Machine-learning estimates (not simulated directly).

Crystal, Symmetry, Method, Estimated Eg [eV]
K3NiOs2O9, P-3m1, ML-r2SCAN+U, 0.00
KPbSe3, Cc, ML-DFT-r2SCAN, 0.97
Ag3As2, C2/m, ML-r2SCAN+rVV10, 0.00
ThNb4B3Pt3, P6/mmm, ML-DFT-r2SCAN, 0.00